Properties predicted by machine learning for possibly hypothetical materials (not first-principles results).

ML-r2SCAN run on La₆Ir₃Cu (space group P2₁/m) finished: density of states at the Fermi energy = 0.627 per eV per atom
ML-r2SCAN run on Ag2Pt3Sn (space group P63/mmc) finished: density of states at the Fermi energy = 0.348 per eV per atom